# Surrogate-model predictions for real and hypothetical materials (not calculations)

ML-r²SCAN+rVV10 run on Rb2SiSe3 (space group C2, #5) (remark: without LO-TO splitting) finished: highest Γ-point phonon frequency = 480 cm⁻¹
ML-DFT (r2SCAN) run on ZnCd7O8 (space group P3m1) (remark: without LO-TO splitting) finished: highest Γ-point phonon frequency = 508 cm⁻¹
ML-DFT (r2SCAN) run on HgInPSe (space group R3m, #160) (remark: without LO-TO splitting) finished: highest Γ-point phonon frequency = 300 cm⁻¹
ML-DFT (r2SCAN) run on RaTi5O11 (space group P21/c, #14) (remark: without LO-TO splitting) finished: highest Γ-point phonon frequency = 859 cm⁻¹
ML-DFT (r2SCAN) run on Ga15Cu2Pt (space group Fmm2, #42) (remark: without LO-TO splitting) finished: highest Γ-point phonon frequency = 244 cm⁻¹
ML-DFT (r2SCAN) run on GdZr6Sc2Ti3N15 (space group Cm, #8) (remark: without LO-TO splitting) finished: highest Γ-point phonon frequency = 739 cm⁻¹
ML-DFT (r2SCAN) run on Ce2(ZrN2)N2 (space group I422, #97) (remark: without LO-TO splitting) finished: highest Γ-point phonon frequency = 616 cm⁻¹
ML-r²SCAN+rVV10 run on CuAl2SbO6 (space group P-1) (remark: without LO-TO splitting) finished: highest Γ-point phonon frequency = 809 cm⁻¹
ML-DFT (r2SCAN) run on Ca2DyTaPt4O12 (space group R3, #146) (remark: without LO-TO splitting) finished: highest Γ-point phonon frequency = 723 cm⁻¹
ML-DFT (r2SCAN) run on magnesium metastannate (space group R-3, #148) (remark: without LO-TO splitting) finished: highest Γ-point phonon frequency = 649 cm⁻¹
ML-r²SCAN+rVV10 run on Cd8Te6SeS (space group P-1, #2) (remark: without LO-TO splitting) finished: highest Γ-point phonon frequency = 246 cm⁻¹
ML-DFT (r2SCAN) run on AlPSe3S (space group I-42d, #122) (remark: without LO-TO splitting) finished: highest Γ-point phonon frequency = 508 cm⁻¹
ML-DFT (r2SCAN) run on C7H3Br2N (space group C2/m, #12) (remark: without LO-TO splitting) finished: highest Γ-point phonon frequency = 3072 cm⁻¹
ML-DFT (r2SCAN) run on Cs3Au2O4 (space group C2, #5) (remark: without LO-TO splitting) finished: highest Γ-point phonon frequency = 616 cm⁻¹
ML-r²SCAN+U run on W2O3(VO4)2 (space group R-3m) (remark: without LO-TO splitting) finished: highest Γ-point phonon frequency = 1100 cm⁻¹
ML-hybrid DFT (HSE06) run on MgSnSiO5 (space group C2/c, #15) (remark: without LO-TO splitting) finished: highest Γ-point phonon frequency = 1006 cm⁻¹
ML-DFT (r2SCAN) run on CsNH2 (space group Fddd, #70) (remark: without LO-TO splitting) finished: highest Γ-point phonon frequency = 3349 cm⁻¹
ML-r²SCAN+U run on Na4FeCoF10 (space group P1) (remark: without LO-TO splitting) finished: highest Γ-point phonon frequency = 585 cm⁻¹
ML-DFT (r2SCAN) run on SrLa5F17 (space group Cm, #8) (remark: without LO-TO splitting) finished: highest Γ-point phonon frequency = 439 cm⁻¹
ML-r²SCAN+U run on KZn3CrF10 (space group P21/c, #14) (remark: without LO-TO splitting) finished: highest Γ-point phonon frequency = 597 cm⁻¹
ML-r²SCAN+rVV10 run on LiCoGaF6 (space group P42nm) (remark: without LO-TO splitting) finished: highest Γ-point phonon frequency = 592 cm⁻¹
ML-DFT (r2SCAN) run on Be3(TaO4)2·2H2O (space group C2/c) (remark: without LO-TO splitting) finished: highest Γ-point phonon frequency = 3754 cm⁻¹
ML-r²SCAN+rVV10 run on MnTe2 (space group Cmce) (remark: without LO-TO splitting) finished: highest Γ-point phonon frequency = 218 cm⁻¹
ML-DFT (r2SCAN) run on Sr4Ca3Cd6Cu2F32 (space group P21/c, #14) (remark: without LO-TO splitting) finished: highest Γ-point phonon frequency = 520 cm⁻¹
ML-DFT (r2SCAN) run on LaIrGaO6 (space group P312) (remark: without LO-TO splitting) finished: highest Γ-point phonon frequency = 723 cm⁻¹
ML-hybrid DFT (HSE06) run on HgGe(PO4)2 (space group C2/m, #12) (remark: without LO-TO splitting) finished: highest Γ-point phonon frequency = 1244 cm⁻¹
ML-PBEsol+U run on FeInO3 (space group R32, #155) (remark: without LO-TO splitting) finished: highest Γ-point phonon frequency = 631 cm⁻¹
ML-DFT (r2SCAN) run on Bi2CdI2 (space group R-3m, #166) (remark: without LO-TO splitting) finished: highest Γ-point phonon frequency = 147 cm⁻¹
ML-DFT (r2SCAN) run on LuTa3In2O11 (space group P-31c, #163) (remark: without LO-TO splitting) finished: highest Γ-point phonon frequency = 876 cm⁻¹
ML-DFT (r2SCAN) run on Mg3O2S (space group C2/m, #12) (remark: without LO-TO splitting) finished: highest Γ-point phonon frequency = 568 cm⁻¹
ML-r²SCAN+rVV10 run on Ag3Ga3SiSe8 (space group P-4, #81) (remark: without LO-TO splitting) finished: highest Γ-point phonon frequency = 404 cm⁻¹
ML-DFT (r2SCAN) run on MoRh6Zn5 (space group Cmmm) (remark: without LO-TO splitting) finished: highest Γ-point phonon frequency = 259 cm⁻¹